Estimates for ideal, clean interfaces

ML-estimated r2SCAN+rVV10 gives an orthorhombic NbB(010)/orthorhombic Ni2Ge(100) junction a work of separation per unit area of 4.13 J/m^2.

ML-estimated r2SCAN+rVV10 predicts that a tetragonal Fe2B(101)/tetragonal Ta2Ni(101) junction has a work of separation per unit area of 5.06 J/m^2.

ML-estimated r2SCAN+rVV10 gives a tetragonal Pd4Se(100)/tetragonal AlInP2(100) [zincblende (110)] junction (remark: this method failed a lab check: work of separation) a work of separation per unit area of 2.81 J/m^2.

ML-estimated r2SCAN+rVV10 predicts that an orthorhombic BiInO3(100)/orthorhombic LaScO3(100) junction has a work of separation per unit area of 2.56 J/m^2.

ML-estimated r2SCAN+rVV10 gives a cubic Ni(111)/rhombohedral HgIn(11-20) junction a work of separation per unit area of 2.47 J/m^2.

ML-estimated r2SCAN+rVV10 gives a hexagonal YSi2(10-10)/trigonal Te(10-10) junction (remark: this method failed a lab check: work of separation) a work of separation per unit area of 0.63 J/m^2.

ML-estimated r2SCAN+rVV10 predicts that Pm-3m TlCl(100) on I-42m Ag2ZnSnS4(001) has a work of separation per unit area of 0.51 J/m^2.

ML-estimated r2SCAN+rVV10 gives an orthorhombic CuTe(001)/orthorhombic ZnSb(010) junction (remark: this method failed a lab check: work of separation) a work of separation per unit area of 0.25 J/m^2.

ML-estimated r2SCAN+rVV10 predicts that Im-3m W(100) on Pm-3m LaSn3(100) has a work of separation per unit area of 3.21 J/m^2.

ML-estimated r2SCAN+rVV10 gives Fm-3m Cu(100) on Pm-3m LaCd(100) a work of separation per unit area of 2.48 J/m^2.

ML-estimated r2SCAN+rVV10 gives an orthorhombic SiS2(010)/tetragonal NdSF(001) junction a work of separation per unit area of 0.34 J/m^2.

ML-estimated r2SCAN+rVV10 predicts that Pnma IrGe(011) on Cmcm TaB(010) has a work of separation per unit area of 4.21 J/m^2.